Approximate values from a learned model for known or invented materials (not calculations)

AlAg3Ge2Ir15 in P4/mmm / ML-r2SCAN meta-GGA / plasma frequency 4.54 eV
Fe6GaAl5 intermetallic in P-3m1 / ML-r2SCAN meta-GGA / plasma frequency 2.48 eV
Li3CuS8 in P21/c / ML-r2SCAN meta-GGA / plasma frequency 2.52 eV
TiCrSn2 intermetallic in Amm2 / ML-r2SCAN, from the Fermi surface / mean plasma frequency 2.54 eV
AuPd4Ag3Zn4Ba in R3m / ML-r2SCAN meta-GGA / plasma frequency 4.97 eV
SrPdMg in P63/mmc / ML-r2SCAN meta-GGA / plasma frequency 4.79 eV
Tl9CuBi4Te19 (thallium copper bismuth telluride) in P-3m1 / ML-r2SCAN+rVV10 / plasma frequency 1.76 eV
Gd6SiSb2 in P-62m / ML-r2SCAN+rVV10 / plasma frequency 1.71 eV
ScNbNi2B4 (scandium niobium nickel boride) in Imm2 / ML-r2SCAN meta-GGA / plasma frequency 3.06 eV
TaNbRhCo in Pmmm / ML-r2SCAN meta-GGA / plasma frequency 5.34 eV
Ba2Au7Ga intermetallic in P-4c2 / ML-r2SCAN meta-GGA / plasma frequency 3.89 eV
Li3Y8Al9Zn4 intermetallic in Cc / ML-r2SCAN meta-GGA / plasma frequency 1.91 eV
RuIr2 intermetallic in P63/mmc / ML-r2SCAN meta-GGA / plasma frequency 8.92 eV
BaYMg2Sb2 (barium yttrium magnesium antimonide) in P-3m1 / ML-r2SCAN+rVV10 / plasma frequency 3.12 eV
Y3Rh9P2 (yttrium rhodium phosphide) in P-3m1 / ML-r2SCAN meta-GGA / plasma frequency 3.13 eV
SrSnAg intermetallic in Pnma / ML-r2SCAN+rVV10 / plasma frequency 3.30 eV
UCuSb2 (uranium copper antimonide) in P-4 / ML-r2SCAN meta-GGA / plasma frequency 3.12 eV
Pd6Ti2Ta2ZrSr in Cmmm / ML-r2SCAN meta-GGA / plasma frequency 3.88 eV
Y2Pt12Si7 (yttrium platinum silicide) in P-3 / ML-r2SCAN meta-GGA / plasma frequency 2.56 eV
Sr3YBi2 in I41/a / ML-r2SCAN+rVV10 / plasma frequency 1.20 eV
V4Ni5Sb5 (vanadium nickel antimonide) in I-4 / ML-r2SCAN meta-GGA / plasma frequency 1.30 eV
MnFeB4 (manganese iron boride) in Cmmm / ML-r2SCAN meta-GGA / plasma frequency 2.56 eV
UZr2N3 in Pnma / ML-r2SCAN meta-GGA / plasma frequency 3.26 eV
TiZrSbP in P-6m2 / ML-r2SCAN meta-GGA / plasma frequency 2.21 eV